Estimated by a model fitted to DFT

ML-predicted r2SCAN+rVV10 predicts that a cubic TaN(100)/orthorhombic Ru₂Si(010) stack has an interface separation energy of 3.48 J m-2.
ML-predicted r2SCAN+rVV10 gives an orthorhombic Sr₂Sn(001)/tetragonal MgSiAs₂(110) stack an interface separation energy of 1.11 J m-2.
ML-predicted r2SCAN+rVV10 gives a W(100) (Pm3̄n)/SiO₂(001) (I4̄2d) stack (remark: this method failed a lab check: work of separation) an interface separation energy of 3 J m-2.
ML-predicted r2SCAN+rVV10 predicts that Pnma Ba3GeO(010) on I4/mmm Ba4Sb2O(001) has an interface separation energy of 0.79 J m-2.
ML-predicted r2SCAN+rVV10 gives Al(111) on top of baddeleyite-type HfO₂(1̄11) (remark: this method failed a lab check: a work of adhesion's change between two substrates) a work of interfacial separation per unit area of 0.97 J m-2.
ML-predicted r2SCAN+rVV10 gives a cubic SmRh(111)/cubic AlSb(110) stack (remark: this method failed a lab check: work of separation) an interface separation energy of 2.26 J m-2.
ML-predicted r2SCAN+rVV10 predicts that a tetragonal AgTcO₄(101)/tetragonal CsN₃(100) stack has an interface separation energy of 0.63 J m-2.
ML-predicted r2SCAN+rVV10 gives a tetragonal ZrSiS(001)/tetragonal CuBS₂(101) stack (remark: this method failed a lab check: work of separation) an interface separation energy of 0.59 J m-2.
ML-predicted r2SCAN+rVV10 gives Pnnm FeSe2(001) on I41/a CaZnF4(101) an interface separation energy of 0.75 J m-2.
ML-predicted r2SCAN+rVV10 predicts that an orthorhombic CuSe₂(010)/orthorhombic Rb₂S₃(010) stack (remark: this method failed a lab check: work of separation) has an interface separation energy of 0.4 J m-2.
ML-predicted r2SCAN+rVV10 gives a cubic TaIr₃(111)/tetragonal Gd₂BiO₂(001) stack an interface separation energy of 3.4 J m-2.
ML-predicted r2SCAN+rVV10 predicts that a cubic VIr₃(111)/hexagonal Mg(101̄0) stack has an interface separation energy of 3.17 J m-2.
ML-predicted r2SCAN+rVV10 predicts that P6/mmm ZrB2(10-11) on Fm-3m ZrC(100) has an interface separation energy of 2.69 J m-2.
ML-predicted r2SCAN+rVV10 predicts that a monoclinic Pt₃Si(111̄)/rhombohedral As(0001) stack has an interface separation energy of 1.55 J m-2.
ML-predicted r2SCAN+rVV10 predicts that a tetragonal NbP(103)/tetragonal Ti₂N(111) stack has an interface separation energy of 3.68 J m-2.
ML-predicted r2SCAN+rVV10 predicts that a tetragonal WB(001)/tetragonal Ta₂Si(211) stack has an interface separation energy of 4.72 J m-2.